Machine-learning estimates, not calculations

1. α-quartz SiO2, Li_Si-Zn_Si complex: surrogate HSE06 (remark: shallow levels aren't counted) ε(-1/-2) above the valence band maximum 3.39 eV
2. diamond cubic Si, lithium interstitial next to an extra, interstitial nickel atom: ML-predicted HSE06 binding energy (positive if they attract) (Fermi level at the valence band's top) 0.08 eV
3. zircon, ZrSiO4, La_Zr-Se_O complex: estimated HSE06 binding energy (positive if they attract) (La_Zr(-1) + Se_O(+1) → La_Zr–Se_O(0)) 0.63 eV
4. tetragonal SrTiO3, indium at a titanium site next to a manganese interstitial: ML-estimated HSE06 (remark: shallow levels aren't counted) energy of the +3/+2 transition above the valence band top 1.18 eV
5. 2H-MoS2 [P63/mmc], C_S-Ca_Mo complex: estimated HSE06 fixed-charge binding energy for C_S(0) + Ca_Mo(-1) → C_S–Ca_Mo(-1) 1 eV
6. ceria (CeO2) [Fm-3m], calcium at a cerium site paired with a Ga_Ce substitution: ML-HSE06 neutral binding energy 1.01 eV
7. wurtzite GaN, lutetium at a gallium site paired with a beryllium atom at an interstitial site: estimated HSE06 binding energy for E_F pinned at mid-gap 0.36 eV
8. crystalline InGaZnO4, with Ga and Zn ordered in rows, La on Zn's site next to Na on Zn's site: estimated HSE06 reaction energy gain for La_Zn(+1) + Na_Zn(-1) → La_Zn–Na_Zn(0) 0.43 eV
9. 2H-WSe2, one Sr atom in place of a host W atom with P on the Se sublattice as its nearest neighbour: estimated HSE06 binding energy when E_F lies at mid-gap 0.27 eV
10. sinoite (Si2N2O), Te in place of one N atom beside a P atom occupying a N site: surrogate HSE06 energy released by the reaction P_N(0) + Te_N(-1) → P_N–Te_N(-1) 0.53 eV
11. α-Al2O3, vacancy of O next to interstitial Be: estimated HSE06 fixed-charge binding energy for v_O(0) + Be_i(+1) → v_O–Be_i(+1) 2.37 eV
12. zinc-blende GaAs [F-43m], C atom occupying an As site next to a N atom at an interstitial site: surrogate HSE06 binding energy (attraction positive) for C_As(-1) + N_i(+1) → C_As–N_i(0) 1.22 eV
13. cubic BN, F_N-Y_B pair: ML-HSE06 complex binding energy for total charge 0 2.41 eV
14. zinc-blende BAs, first-neighbour pair formed by substitutional Hf on the B site and F at a site normally held by As: ML-predicted HSE06 pair binding energy (F_As(0) + Hf_B(+1) → F_As–Hf_B(+1)) 1.77 eV
15. SiC, +2 state of the Zn_C-V_C pair, 3C: ML-predicted HSE06 migration enthalpy 5.37 eV
16. HfZrO4 [Pc], single Ta atom replacing Hf paired with the Se_O substitutional defect at nearest-neighbour distance, an ordered alloy: ML-estimated HSE06 (remark: shallow levels aren't counted) depth of the -1/-3 level below the CBM 0.52 eV
17. CaF2, interstitially diffusing Pt in charge state 0, fluorite-type: surrogate HSE06 migration energy 1.02 eV
18. BeO [P63mc], Ga_Be + V_Be complex [-1], wurtzite: ML-estimated HSE06 energy barrier for diffusion (excluding formation) 1.97 eV
19. monoclinic ZrO2 [P21/c], arsenic replacing an oxygen atom next to silicon at a zirconium site: ML-estimated HSE06 stabilization energy of the pair in As_O(+5) + Si_Zr(0) → As_O–Si_Zr(+5) 2.71 eV
20. HfSiO4 [I41/amd], Ag in interstitial configuration in the +2 charge state, zircon-type: ML-estimated r2SCAN migration enthalpy 0.3 eV
21. polar orthorhombic HfO2, nearest-neighbor pair of substitutional Sn on the Hf sublattice and Sn substituting for Hf: ML-HSE06 neutral complex dissociation energy 0.1 eV
22. bixbyite Sc2O3, Mo on Sc's site next to Zn on Sc's site: ML-HSE06 binding energy (positive if they attract) (Mo_Sc(+3) + Zn_Sc(-1) → Mo_Sc–Zn_Sc(+2)) 1.15 eV
23. wurtzite ZnO, Cu atom occupying a Zn site paired with La replacing a Zn atom: ML-HSE06 (remark: shallow levels aren't counted) thermodynamic +1/0 level above the valence band 2.23 eV
24. zinc-blende SiGe [F-43m], fluorine in place of one germanium atom beside substitutional carbon on the silicon sublattice, an ordered alloy: ML-estimated HSE06 (remark: shallow levels aren't counted) transition level above valence band (0/-1) 0.88 eV
25. quartz-type GeO2, Si on O's site next to Te on O's site: estimated HSE06 binding energy (positive if they attract) (between neutral defects) 1.54 eV
26. TaC [Fm-3m], gallium hopping via vacancies, rock-salt, on C's site, paired with a vacancy of C: ML-predicted r2SCAN hopping barrier for long-range diffusion 4.24 eV
27. In0.5Ga0.5As, with In and Ga in alternate (001) planes (the real alloy is mostly random), As interstitial beside Sn substituting for In: surrogate HSE06 energy gain upon Sn_In(+1) + As_i(+1) + 2 e⁻ → Sn_In–As_i(0) 0.01 eV
28. zinc-blende ZnSe [F-43m], N on Se's site next to Sn on Zn's site: ML-estimated HSE06 binding energy of the pair in charge state +1 1.26 eV
29. GaSb, diffusion of interstitial vanadium, q = +1: ML-r2SCAN migration barrier 0.84 eV
30. w-AlN, S occupying one N site paired with a single Mn atom replacing Al at nearest-neighbour distance: ML-predicted HSE06 binding energy (positive if they attract) (Fermi level at the conduction band's bottom) 0.92 eV
31. rutile TiO2 [P42/mnm], extra, interstitial copper atom beside substitutional germanium on the titanium sublattice: ML-HSE06 binding energy with pair and constituents neutral 0.08 eV
32. zinc-blende InP, interstitial Au atom in charge state -1: estimated r2SCAN energy barrier for diffusion (excluding formation) 0.71 eV